* Ba6RhAl2 (space group No. 71): ML-DFT (r2SCAN) density 4.3 g/cm³
* Li2AgOs3O9 (space group No. 2): ML-r2SCAN+U elastic constant C11 240 GPa
* Hf2BSe (space group No. 166): ML-DFT (r2SCAN) fraction of daylight transmitted by a 10-nm-thick film 39 %
* Cs2KCo(CN)6 (space group P321): ML-DFT (r2SCAN) density 2.5 g/cm³
* RbNaPH (space group No. 156): ML-r2SCAN+rVV10 valence-band separation Ev1 − Ev2 0.00 eV
* BaSr2Si2O7 (space group No. 139): ML-r2SCAN + SOC spin-splitting coefficient α for conduction electrons 0.000 eV Å
* Mg3RuGa2 (space group No. 71): ML-DFT (r2SCAN) elastic constant C13 47 GPa
* MoVAsO6 (space group No. 102): ML-r2SCAN+U largest local moment 1.3 μB
* Ta2W3Si4 (space group No. 14): ML-DFT (r2SCAN) total magnetic moment per atom 0.00 μB/atom
* Zr3Au4Ga2 (space group C2/m): ML-DFT (r2SCAN) intensity reflection coefficient at 650 nm 55 %
* Co6IrGe (space group No. 200): ML-DFT (r2SCAN) (remark: probably metallic, and in good metals electrons carry most of the heat) minimum lattice thermal conductivity 1.2 W/mK
* La9Ce3Ge13Pd21 (space group No. 123): ML-DFT (r2SCAN) imaginary dielectric function ε2 (interband only) at 1.25 eV 21
* AcMg2H7 (space group No. 92): ML-DFT (r2SCAN) highest electromechanical coupling constant K² (thickness mode) 0.0 %
* K4Np2Ga2Ag4S11 (space group P-1): ML-r2SCAN shifted to the HSE06 gap estimated excess of the optical onset over the energy gap 0.12 eV
* VAu6S (space group No. 123): ML-DFT (r2SCAN) imaginary dielectric function ε2 (interband only) at 5 eV 6.8
* Y4Mg2PS (space group P2/m): ML-r2SCAN+rVV10 lowest bulk plasmon energy 13 eV
* Sn7BiSe24 (space group P21/m): ML-r2SCAN+rVV10 imaginary dielectric function ε2 (interband only) at 0.5 eV 3.4
* ScZn7Ir3Pt5 (space group No. 164): ML-DFT (r2SCAN) imaginary dielectric function ε2 (interband only) at 2 eV 20
* Y10Zn4Ni4Hg7 (space group No. 221): ML-DFT (r2SCAN) Debye-averaged speed of sound 2.2 km/s
* MgIr2O4 (space group P4122): ML-DFT (r2SCAN) elastic constant C13 175 GPa
* Ca2RhSb2 (space group No. 12): ML-DFT (r2SCAN) spectral extent of optical hyperbolicity 0.00 eV
* ZrFeGa5 (space group No. 123): ML-DFT (r2SCAN) intensity reflection coefficient at 550 nm 52 %
* Pr4O4Se3 (space group No. 38): ML-r2SCAN shifted to the HSE06 gap RI at 589 nm 3.0
* Y6Si4Sn3B2Rh15 (space group No. 127): ML-DFT (r2SCAN) density of states at the Fermi level with spin-orbit coupling 0.29 per eV per atom